Machine-learning estimates, not calculations

* HfZrO4 (Pc), Ga on Hf's site next to In on Hf's site, an ordered alloy: ML-HSE06 binding energy (positive if they attract) (Ga_Hf(-3) + In_Hf(-1) → Ga_Hf–In_Hf(-4)) -0.22 eV
* monoclinic HfO2 (No. 14), tin–nitrogen complex (Sn_Hf–N_O): ML-HSE06 binding energy (positive if they attract) (N_O(-1) + Sn_Hf(0) → N_O–Sn_Hf(-1)) 0.3 eV
* 4H-SiC (No. 186), sulfur–magnesium complex (S_Si–Mg_Si): ML-estimated HSE06 binding energy (positive if they attract) (Mg_Si(-1) + S_Si(+2) → Mg_Si–S_Si(+1)) 1.38 eV
* GaN, gallium–lithium complex (Ga_i–Li_Ga): ML-predicted HSE06 binding energy (positive if they attract) (Fermi level at mid-gap) 5.58 eV
* α-quartz SiO2, antimony–phosphorus complex (Sb_Si–P_O): estimated HSE06 binding energy (positive if they attract) (Fermi level at the valence band's top) 0.15 eV
* Ge, tellurium–phosphorus complex (Te_Ge–P_Ge): surrogate HSE06 binding energy (positive if they attract) (P_Ge(+1) + Te_Ge(+2) + e⁻ → P_Ge–Te_Ge(+2)) -0.26 eV
* CdTe, indium–fluorine complex (In_Cd–F_Te): ML-HSE06 binding energy (positive if they attract) (F_Te(+1) + In_Cd(+1) → F_Te–In_Cd(+2)) -0.17 eV
* quartz-type GeO2, tantalum–silicon complex (Ta_Ge–Si_Ge): surrogate HSE06 binding energy (positive if they attract) (Si_Ge(0) + Ta_Ge(+1) → Si_Ge–Ta_Ge(+1)) 0.06 eV
* Si, defect pair of an interstitial vanadium atom and an interstitial fluorine atom: ML-HSE06 binding energy (positive if they attract) (between neutral defects) 1.82 eV
* wurtzite AlN (P63mc), As on N's site next to Y on Al's site: ML-estimated HSE06 binding energy (positive if they attract) (between neutral defects) -0.19 eV
* BN (No. 216), silicon–carbon complex (Si_B–C_N): estimated HSE06 binding energy (positive if they attract) (C_N(0) + Si_B(+1) → C_N–Si_B(+1)) 0.27 eV
* β-Ga2O3 (No. 12), gallium–gallium complex (Ga_i–Ga_i): surrogate HSE06 binding energy (positive if they attract) (Ga_i(+1) + Ga_i(+1) + 2 e⁻ → Ga_i–Ga_i(0)) 0.69 eV
* monoclinic ZrO2 (P21/c), W on Zr's site next to interstitial Li: estimated HSE06 binding energy (positive if they attract) (W_Zr(-1) + Li_i(+1) → W_Zr–Li_i(0)) 0.47 eV
* ZrSiO4 (I41/amd), Y on Zr's site next to interstitial F: surrogate HSE06 binding energy (positive if they attract) (Y_Zr(-1) + F_i(-1) → Y_Zr–F_i(-2)) -0.05 eV
* 2H-WSe2, lithium–niobium complex (Li_i–Nb_W): surrogate HSE06 binding energy (positive if they attract) (between neutral defects) 1.85 eV
* Si2N2O (Cmc21), Te on N's site next to interstitial H: ML-predicted HSE06 binding energy (positive if they attract) (between neutral defects) 3.87 eV
* MgO, titanium–titanium complex (Ti_Mg–Ti_Mg): estimated HSE06 binding energy (positive if they attract) (Ti_Mg(0) + Ti_Mg(+1) → Ti_Mg–Ti_Mg(+1)) 0.42 eV
* A-type La2O3, nitrogen–carbon complex (N_O–C_La): ML-estimated HSE06 binding energy (positive if they attract) (C_La(+1) + N_O(+7) → C_La–N_O(+8)) 1.64 eV
* InP, iron–arsenic complex (Fe_In–As_In): ML-HSE06 binding energy (positive if they attract) (As_In(+1) + Fe_In(-1) → As_In–Fe_In(0)) 0.35 eV
* bixbyite In2O3 (Ia-3), Cl on O's site next to interstitial vanadium (V, which isn't a vacancy): surrogate HSE06 binding energy (positive if they attract) (Cl_O(+1) + vanadium_i(+1) → Cl_O–vanadium_i(+2)) -0.41 eV
* corundum (Al2O3), nickel–calcium complex (Ni_i–Ca_Al): ML-predicted HSE06 binding energy (positive if they attract) (Ca_Al(-1) + Ni_i(+1) → Ca_Al–Ni_i(0)) 0.7 eV
* bromellite (BeO), silicon–germanium complex (Si_Be–Ge_Be): ML-estimated HSE06 binding energy (positive if they attract) (between neutral defects) 0.96 eV
* GaAs, chromium–chromium complex (Cr_i–Cr_i): estimated HSE06 binding energy (positive if they attract) (Cr_i(+1) + Cr_i(+1) → Cr_i–Cr_i(+2)) 0.3 eV
* zinc-blende ZnS (F-43m), In on Zn's site next to interstitial Cu: estimated HSE06 binding energy (positive if they attract) (Fermi level at the conduction band's bottom) 0.66 eV
* zinc-blende GaSb (F-43m), Zn on Ga's site next to interstitial N: ML-HSE06 binding energy (positive if they attract) (between neutral defects) 0.81 eV
* antiferrodistortive SrTiO3, manganese–phosphorus complex (Mn_i–P_Ti): surrogate HSE06 binding energy (positive if they attract) (P_Ti(+1) + Mn_i(+4) → P_Ti–Mn_i(+5)) 0.43 eV
* CaF2 (Fm-3m), N on F's site next to interstitial C: surrogate HSE06 binding energy (positive if they attract) (N_F(-1) + C_i(+1) → N_F–C_i(0)) 3.72 eV
* zinc-blende Si0.5Ge0.5 (No. 216), beryllium–tin complex (Be_i–Sn_Ge), long-range-ordered alloy: ML-predicted HSE06 binding energy (positive if they attract) (Sn_Ge(0) + Be_i(0) → Sn_Ge–Be_i(0)) 0.19 eV
* InGaZnO4 (No. 10), vacancy–tin complex (V_Ga–Sn_Zn), long-range-ordered alloy: ML-HSE06 binding energy (positive if they attract) (Fermi level at the valence band's top) 0.51 eV